Compound  Symmetry  Functional  Birefringence at long wavelengths
ZrCu2F8  I-42m  ML-r2SCAN+U shifted to the HSE06 gap  0.04
AgCoMnRaIO10  P312  ML-r2SCAN shifted to the HSE06 gap  0.3
BeMnCs2Cl6  P-1  ML-r2SCAN+U+rVV10 shifted to the HSE06 gap  0.012
Tl2V4NiGeO14  R-3  ML-r2SCAN+U shifted to the HSE06 gap  0.03